Formula, Symmetry, Method, Vibrational Helmholtz energy A_vib at 100 K [meV per atom]
Mg14ZnMnO16, P4/mmm, ML-r2SCAN+U, 70.8